Values estimated by a neural network for real and hypothetical materials (not calculations):

With ML-r²SCAN shifted to the HSE06 gap, we obtain for In2SnO4 (space group Fddd) a long-wavelength index of refraction of 2.28.
With ML-r²SCAN+rVV10, we obtain for Im-3m Nb(100) on F-43m CdTe(110) an interface dipole Δ of -0.50 eV.